Learned estimates of DFT results for possibly hypothetical materials (not first-principles results).

crystal; symmetry; case; method; remark; ΔHf (EF = E_VBM + Eg/2) [eV]
Hf2TiS6; C2/m, No. 12; W atom occupying a Hf lattice site, at the allowed chemical potentials that minimize its formation energy; ML-r2SCAN+rVV10 with HSE06 band edges; further charges may be stable; 0.52